These calculated values have been blurred a little, so none is exact.

We consider Sc substituting for Al or In at the In<sub>0.5</sub>Al<sub>0.5</sub>As/InP(001) interface (0.72×10¹⁴ cm⁻²), for which the approximate r²SCAN segregation energy (from the interior of InP) is about 0.01 eV.
Next is the vacancy–niobium complex (V<sub>Mo</sub>–Nb<sub>Mo</sub>) in molybdenite (molybdenum(IV) sulfide) (P6<sub>3</sub>/mmc, #194) (remark: Nb_Mo–v_Mo(-3) may not be converged; v_Mo(-3) may not be converged), where approximate HSE puts the binding energy (positive if they attract) (Fermi level at the conduction band's bottom) at -1.18 eV.
The approximate HSE prediction for the transition level above valence band (+3/+2) of F on O's site next to N on O's site in bixbyite In2O3 (Ia-3) is 0.96 eV.
Using approximate r2SCAN+rVV10, we find that the unrelaxed work of separation for MoS<sub>2</sub> monolayer in contact with NiSi<sub>2</sub> (111) is 0.75 J/m².
The approximate r²SCAN partition energy (inside In0.25Ga0.75N less inside GaN) for selenium occupying the nitrogen site at the boundary between the In<sub>0.25</sub>Ga<sub>0.75</sub>N layer and the underlying GaN(0001) (2.85×10¹⁴ cm⁻²) is -0.4 eV.
Result for interstitial lithium at the interface of silicon grown on (001)-oriented Si<sub>0.75</sub>Ge<sub>0.25</sub> (1.66×10¹⁴ cm⁻²) (remark: the alloy is an ordered stand-in), approximate HSE level, segregation energy (from the interior of Si): about 0.0 eV.
For the metastable transition level below conduction band (0/-1) for Si on N's site next to interstitial O in beta-Si3N4 (P63/m) (remark: Si_N–O_i can rearrange into a lower defect), the approximate HSE value is about 3.60 eV.
For a Σ5(310) grain boundary in tungsten with oxygen segregated to interstitial site 1, the approximate r²SCAN segregation energy per defect is -3.91 eV.
For nickel-vacancy-assisted migration of nickel-site vanadium in nickel disilicide (Fm-3m, #225, fluorite-type) (remark: The search reached its limit of time before it had tried every likely hop, so a lower path is likelier than usual; The final single points moved r2SCAN's barrier by +0.37 eV, so it depends on the k-points, or on which electronic state a run finds; In r2SCAN the search met a form with two or more host atoms on other elements' sites, 2.4 eV under the path's top), approximate r²SCAN gives the top of the highest hop in which the guest moves as 2.83 eV.
Approximate r²SCAN lowest energy found relative to the nearest pair (charge +1, 3.23 Å apart) for the vacancy–lithium complex (V<sub>N</sub>–Li<sub>Ga</sub>) in gallium(III) nitride: 1.05 eV.
